These calculated values have been blurred a little, so none is exact

- α-quartz SiO2, Al on Si's site next to N on O's site: approximate HSE06 (remark: the host may rearrange around Al_Si–N_O(+2)) binding energy evaluated at the valence band's top 2.43 eV
- diamond cubic Si (space group Fd-3m), Ga occupying one Si site and B on the Si sublattice on neighbouring sites: approximate HSE06 complex binding energy, B_Si(-1) + Ga_Si(-1) + 2 h⁺ → B_Si–Ga_Si(0) 0.35 eV
- wurtzite AlN (space group P63mc), complex of a Sc_Al substitution and a Si_Al substitution: approximate HSE06 energy gain upon Sc_Al(0) + Si_Al(+1) → Sc_Al–Si_Al(+1) -0.06 eV
- 4H-SiC, first-neighbour pair formed by a single Al atom replacing Si and the Sc-on-Si substitution: approximate HSE06 binding energy (positive if they attract) (Fermi level at mid-gap) -0.49 eV
- monoclinic HfO2 (space group P21/c), one Nb atom in place of a host Hf atom with Si substituting for Hf as its nearest neighbour: approximate HSE06 fixed-charge binding energy (q = -1) 0.35 eV
- bulk hexagonal BN, nearest-neighbour pair of O occupying one N site and O at a site normally held by N: approximate HSE06 binding energy (positive if they attract) (O_N(0) + O_N(+1) → O_N–O_N(+1)) 0.32 eV
- wurtzite GaN, nearest-neighbor pair of an extra, interstitial Ga atom and P in place of one N atom: approximate HSE06 binding energy when E_F lies at mid-gap 0.54 eV
- Hf0.5Zr0.5O2 in hafnia's polar orthorhombic form, with Hf and Zr in alternate (001) planes, Sr-on-Hf substitution adjacent to a single Al atom replacing Hf: approximate HSE06 (remark: the host may rearrange around Al_Hf–Sr_Hf(-1)) stabilization energy of the pair in Al_Hf(-1) + Sr_Hf(0) → Al_Hf–Sr_Hf(-1) 1.51 eV
- α-Al2O3, one F atom in place of a host O atom with the C-on-Al substitution as its nearest neighbour: approximate HSE06 (remark: C_Al–F_O(-4) can rearrange into a lower defect; C_Al–F_O(-4) has rearranged away from the named sites; C_Al–F_O(-4) may not be converged; C_Al–F_O can rearrange into a lower defect; the host may rearrange around C_Al(-3)) complex binding energy, C_Al(-3) + F_O(-1) → C_Al–F_O(-4) 5.86 eV
- bixbyite In2O3, nearest-neighbor pair of F on the O site and a F_O substitution: approximate HSE06 neutral binding energy -0.4 eV